Properties predicted by machine learning (not calculations):

[ML-r²SCAN+rVV10 with HSE06 band edges] hexagonal NiSb(0001) contact on tetragonal BaCu2O2(001) (remark: this method failed a lab check): Schottky barrier Φ_n = 0.85 eV
[ML-r²SCAN+rVV10] Ba2Cu2NpSe5 in C2/m: incompressibility = 51.2 GPa
[ML-r2SCAN meta-GGA] K4Nb9Sb5O34 in No. 14: high-frequency relative permittivity = 4.78
[ML-r²SCAN+rVV10] BaSO4 in P4/nmm, (201) surface: ionization potential = 6.60 eV
[ML-r²SCAN with HSE06's shift] amorphous Al70P17Si13 oxide (remark: a learned potential made the glass; this method failed a lab check): estimated E_g (Tauc) = 6.29 eV
[ML-r²SCAN, quasi-harmonic to first order] PdHf8Si4Te8 in No. 166: mean linear thermal expansion coefficient at 300 K from r2SCAN = 11.1 10⁻⁶/K
[ML-HSE06 hybrid DFT] TeO3 in R-3c, N on O's site (remark: further charges may be stable): acceptor ionization energy (0/1−) = 2.59 eV
[ML-r2SCAN meta-GGA] LiB2O2N in No. 119, at 300 K: lattice contribution to thermal conductivity in the isotopically pure limit = 67 W/(m K)